Estimates, from a fitted model

ML-estimated bandgap [electron volts]:
As3 O12 Pb3 Sb1 | 3.62
Ba1 Br1 Cl1 (Pnma, #62) | 6.86
As1 Rb1 S2 (C2/c, #15) | 2.36
Tm3Al0.5Si0.53Ge0.47S7 | 2.60
Eu0.83Ge0.17S | 1.54
KTa3(TeS6)2 | 1.60
Br1 H4 Li1 O2 | 5.94
KCl0.9F0.1 | 8.31
CdTe9 | 0.61
K2Al2SiS6 | 3.98
Ho2 Pd1 S5 | 1.21
Mn0.06Ca0.94SbS2Cl (C2/m) | 1.88
V1.87Ag0.13S3 | 0.30
Cu0.48Na0.52InSe2 | 1.34
In0.01Si0.99Ge | 1.07
Ag1 Se2 Tb1 | 1.69